These calculated values have been blurred a little, so none is exact

Formula  Space group  System  Functional  Remark  Result
Ni  -  vacancy-assisted diffusion of substitutional Cu on Ni sites  approximate r²SCAN  -  three-dimensional migration energy 1.24 eV
YOF  R-3m  W migration by the interstitial mechanism, rhombohedral, charge +2  approximate r²SCAN  In r2SCAN the search met a form with two or more host atoms on other elements' sites, 3.1 eV under the path's top  energy barrier for migration within the (0 0 1) plane 3.98 eV
zinc-blende BN  F-43m, cubic  vacancy-assisted diffusion of substitutional La on B sites, 3- charge state  approximate HSE  -  three-dimensional migration energy 5.3 eV
Y2O3  Ia-3  Ag migration by the interstitial mechanism, bixbyite, charge +1  approximate r²SCAN  -  three-dimensional migration energy 0.2 eV
ZnTe  -  interstitial Fe (Fe_{i}) diffusion, neutral charge state, unpaired electrons: 2  approximate r²SCAN  The search reached its limit of time before it had tried every likely hop, so a lower path is likelier than usual; By HSE06's final energies the form with 4 unpaired electrons is 0.06 eV lower, but its own barrier failed a test  three-dimensional migration energy 0.22 eV
GaSb  -  interstitial Si (Si_{i}) diffusion, 2+ charge state  approximate r²SCAN  -  three-dimensional migration energy 1.52 eV
SiC  P63mc  Zr migration by the interstitial mechanism, 4H, charge +4  approximate HSE  -  energy barrier for migration within the (0 0 1) plane 2 eV
GaP  F-43m  As migration by the vacancy mechanism, zinc-blende, on P's site, paired with a vacancy of P, charge +1  approximate HSE  -  three-dimensional migration energy 2.69 eV
garnet Y3Al5O12  Ia-3d, cubic  interstitial Ar (Ar_{i}) diffusion, neutral charge state  approximate r²SCAN  In r2SCAN a form with the displaced host atom further from the guest, or the host further rearranged, lies up to 0.5 eV below the lowest compact form  three-dimensional migration energy 0.23 eV
LiTaO3  R3c  W migration by the interstitial mechanism, rhombohedral, charge +6  approximate r²SCAN  In r2SCAN a form with the displaced host atom further from the guest, or the host further rearranged, lies up to 0.2 eV below the lowest compact form; In r2SCAN the search met a form with two or more host atoms on other elements' sites, 3.4 eV under the path's top; The lowest form's or the saddle's largest moves, in the smaller cell and then in HSE06, add up to over 0.8 Å, so HSE06's value is less sure  three-dimensional migration energy 4.91 eV
AlAs  F-43m  H migration by the interstitial mechanism, zinc-blende, charge +1  approximate r²SCAN  -  three-dimensional migration energy 0.76 eV
ZnSe  -  interstitial Al (Al_{i}) diffusion, 1+ charge state  approximate HSE  -  three-dimensional migration energy 0.68 eV
monoclinic ZrO2  P21/c, monoclinic  vacancy-assisted diffusion of substitutional Cl on O sites, 3+ charge state  approximate r²SCAN  -  energy barrier for migration within the (1 0 0) plane 2.35 eV
rutile GeO2  P42/mnm, tetragonal  interstitial Zn (Zn_{i}) diffusion, 2+ charge state  approximate r²SCAN  -  migration energy (Em) parallel to [0 0 1] 0.1 eV
Al2O3  R-3c  In migration by the vacancy mechanism, corundum, on Al's site, paired with a vacancy of Al, charge -3  approximate r²SCAN  -  three-dimensional migration energy 2.53 eV
SiGe  F-43m  W migration by the interstitial mechanism, ordered zinc-blende, charge 0  approximate r²SCAN  At the highest saddle the closed shell isn't the lowest electronic state; If the spin changes on the way, to 2 unpaired electrons, the barrier in r2SCAN could be as low as 2.16 eV; If the spin changes on the way, to 2 unpaired electrons, the barrier in HSE06 could be as low as 2.18 eV; If the spin changes on the way, to 4 unpaired electrons, the barrier in r2SCAN in the smaller cell could be as low as 2.20 eV  three-dimensional migration energy 2.56 eV